# Surrogate-model predictions for real and hypothetical materials (not simulated directly)

ML-HSE06 + spin-orbit coupling run on Hg0.375Cd0.625S0.3125Se0.6875–In0.25Al0.75As0.6875Sb0.3125 heterointerface on a (001) InAs substrate (remark: this method failed a lab check) finished: CBM of In0.25Al0.75As0.6875Sb0.3125 relative to Hg0.375Cd0.625S0.3125Se0.6875 = 1.2 eV
ML-r2SCAN with HSE06's shift run on amorphous Zr49Hf28Ti23 oxide (remark: a learned potential made the glass; this method failed a lab check) finished: estimated Tauc band gap = 4.4 eV
ML-r2SCAN run on Mo6FePd3O2 (molybdenum iron palladium oxide) (No. 4), neutral V(O), O-rich finished: energy of formation = 3.5 eV
ML-r2SCAN with HSE06's shift run on a-B0.42Si0.35Mg0.23O1.56 (remark: a learned potential made the glass; this method failed a lab check) finished: estimated Tauc band gap = 7.0 eV
ML-r2SCAN run on Al6Hf5Ca2Ba3O24 (No. 15) finished: ion-clamped dielectric constant (r²SCAN) = 3.6
ML-r2SCAN run on La2Mo4O15 (lanthanum molybdenum oxide) (No. 2), (12-2) face finished: ionisation energy = 7.7 eV
ML-r2SCAN+D3 run on a-Ge0.25Si0.13Te0.62 (remark: a learned potential made the glass) finished: formation energy = 0.1 eV/atom
ML-r2SCAN run on Zn2Ta5Sr3O16F3 (No. 15), F–O antisite pair, charge: 0 finished: formation energy of a pair of neighbouring anti-site defects = 0.8 eV